Estimates, from a fitted model

For each compound: ML-estimated thermal conductivity [W/m·K]; ML-estimated energy of formation [eV/atom]; ML-estimated modulus of compression [GPa]
BiRhSe (P21/c), 3.92, -0.48, 118
MnFeF6, 3.42, -2.66, 17.5
BaIrSb, 5.6, -0.73, 82
WS<sub>1.83</sub>Se<sub>0.17</sub>, 55, -0.87, 60
KCeSn, 1.44, -0.56, 26.4
MnO<sub>2.0952</sub>Se<sub>0.0648</sub>H<sub>0.32</sub>, 2.63, -1.78, 103
ErH₃Ge₀.₁₅C₂.₈₅O₆, 1.65, -1.56, 36.4
Pt2Fe, 56, -0.22, 241